Machine-learning estimates, not calculations

m-HfO2, substitutional Sn on the Hf site and the P-on-Hf substitution on neighbouring sites by estimated HSE06 -> binding energy (positive if they attract) (between neutral defects) 0.21 eV